Estimated by a model fitted to DFT

| Compound | Symmetry | Case | Functional | Result |
|---|---|---|---|---|
| B1 MgO | - | Sc in place of one Mg atom next to Y at a Mg site | ML-estimated HSE06 | binding energy for Sc_Mg(0) + Y_Mg(0) → Sc_Mg–Y_Mg(0) 0.6 eV |
| m-ZrO2 | - | Sc_Zr-W_Zr complex | ML-predicted HSE06 | binding energy (attraction positive) for Sc_Zr(-1) + W_Zr(-1) → Sc_Zr–W_Zr(-2) -0.13 eV |
| 4H-SiC | - | Ru on Si's site next to interstitial Ni | ML-predicted HSE06 | binding energy (attraction positive) for Ru_Si(-1) + Ni_i(0) → Ru_Si–Ni_i(-1) 0.91 eV |
| HfSiO4 | I41/amd | Fe on Si's site next to a vacancy of Si | surrogate HSE06 | binding energy (attraction positive) for Fe_Si(0) + v_Si(0) → Fe_Si–v_Si(0) 0.62 eV |
| bixbyite Y2O3 | - | Nb_Y-Si_Y complex | ML-predicted HSE06 | E_B (neutral) 0.72 eV |
| wurtzite BeO | - | complex of a single C interstitial and Li substituting for Be at nearest-neighbour separation | ML-estimated HSE06 | defect-pair binding energy for Li_Be(-1) + C_i(-2) → Li_Be–C_i(-3) -0.76 eV |
| zinc-blende AlAs | - | extra H atom between lattice sites and the Ti-on-Al substitution on neighbouring sites | surrogate HSE06 | binding energy (attraction positive) for Ti_Al(+1) + H_i(+1) → Ti_Al–H_i(+2) -0.23 eV |
| wurtzite AlN | P63mc | V_Al vacancy paired with interstitial chlorine | estimated HSE06 | association energy for v_Al(0) + Cl_i(+1) → v_Al–Cl_i(+1) 3.18 eV |
| CuAu-I ordered InGaAs2 | P-4m2 | single Ag atom replacing In directly beside a vacant Ga site, an ordered alloy | ML-HSE06 | Fermi-level-dependent binding energy at mid-gap 0.47 eV |
| diamond | - | N_C-Cu_i complex | ML-estimated HSE06 | binding energy of the complex formed via N_C(0) + Cu_i(0) → N_C–Cu_i(0) 3.09 eV |
| HfZrO4 | Pc | In-on-Zr substitution and a single W atom replacing Zr on neighbouring sites, an ordered alloy | estimated HSE06 | binding energy, neutral complex from neutral partners 3.1 eV |
| hexagonal La2O3 | - | fluorine on the oxygen site paired with a tantalum atom occupying a lanthanum site | ML-predicted HSE06 | binding energy evaluated at mid-gap 0.05 eV |
| sinoite (Si2N2O) | - | oxygen at a nitrogen site beside sodium at a silicon site | surrogate HSE06 | energy lowering upon pairing, Na_Si(-2) + O_N(+1) → Na_Si–O_N(-1) 3.36 eV |
| polar orthorhombic HfO2 | - | Al_Hf-Na_i complex | ML-predicted HSE06 | pair binding energy (Al_Hf(-1) + Na_i(0) → Al_Hf–Na_i(-1)) 0.71 eV |
| alpha-quartz GeO2 | P3121 | substitutional S on the O site and one Zn atom in place of a host Ge atom side by side | ML-HSE06 | binding energy for S_O(+2) + Zn_Ge(+1) → S_O–Zn_Ge(+3) 4.71 eV |
| quartz (SiO2) | P3221 | nearest-neighbor pair of interstitial Be and Te replacing an O atom | ML-HSE06 | binding energy (attraction positive) for Te_O(-1) + Be_i(0) → Te_O–Be_i(-1) 0.93 eV |